Compound; Space group; Case; Theory; Remark; Result
NV2; P42/mnm; -; ML-GGA-PBEsol; -; shear modulus 142 GPa
AuTi2Zr; P42/mmc; -; ML-r²SCAN; -; plasma frequency 2.72 eV
HgInGaSe4; I-4; -; ML-r2SCAN+rVV10; -; mean lattice thermal conductivity with one isotope of each element at 300 K by the Boltzmann equation in r2SCAN 1.79 W/(m K)
Fm-3m Cs2TeBr6(111) on F-43m BeS(100), fit 3; -; -; ML-r2SCAN+rVV10 with HSE06 band edges; -; valence offset (film less substrate) -0.89 eV
C3MoRe4; P-6m2; (0001)-oriented surface; ML-GGA-PBEsol; -; surface energy 3.68 J/m2
amorphous Ti70Hf30 oxide; -; -; ML-r2SCAN+rVV10; a learned potential made the glass; density 5.72 g/cm³
V5AlC2; Immm; -; ML-r²SCAN; -; plasma frequency 3.19 eV
Be2Ge5N8; Pmn21; -; ML-HSE; -; predicted band gap 3.93 eV
Sc3Ir4Al; I222; -; ML-r²SCAN; -; predicted band gap 0.00 eV
HfO2–Ta3Ni interface; -; -; ML-r²SCAN; a learned potential made the glass; unrelaxed work of separation 3.27 J/m²
VPO5; P-1; (100) surface; ML-r²SCAN; -; ionization potential 8.61 eV
amorphous W48Hf52 at 2.513 g/cm³; -; -; ML-r2SCAN+rVV10; a learned potential made the glass; formation energy 0.40 eV/atom
O2Zr; P21/c; C substitutional on O; ML-HSE; further charges may be stable; transition level above valence band (+1/0) 2.98 eV
Ti3SiC2 on Ga2AsSb(001); -; -; ML-r²SCAN; -; interface energy -0.67 J/m²
face-centered cubic Pd; -; Rh in dilute solid solution; ML-r²SCAN; -; heat of solution from its element 0.22 eV
InTe (100) contact to monoclinic Ga2O3 (100); -; -; ML-r2SCAN+rVV10 with HSE06 band edges; this method failed a lab check; electron barrier 0.66 eV
Br3Fe; P63/m; (11-20)-oriented surface, from the bulk band edges; ML-r2SCAN+rVV10; -; ionization potential 7.22 eV
BiLi3S10Sn4; P212121; (010)-oriented surface; ML-r2SCAN+rVV10; -; ionization potential 5.93 eV
Si0.96875Sn0.03125/Ge heterojunction, strained to Si0.75Ge0.25 (001); -; -; ML-HSE06 + SOC; this method failed a lab check; hole barrier from the first layer into the second -0.88 eV
YTaO4 (010) with a Rh (001) overlayer; -; -; ML-r2SCAN+rVV10 with HSE06 band edges; -; electron barrier 1.57 eV
Ge2S3; C2/c; -; ML-r2SCAN+rVV10; -; predicted band gap 2.05 eV
Mn7Ag7H16C19O29; I41/amd; (100) surface; ML-r2SCAN+rVV10; -; ionization potential 4.81 eV
Ti5Si3 deposited on AlN (000-1); -; -; ML-r2SCAN with HSE06 band edges; this method failed a lab check; electron barrier 2.50 eV
Al7Ca2P3Zn; I-4m2; (100)-oriented surface; ML-r²SCAN; -; surface energy 0.75 J/m2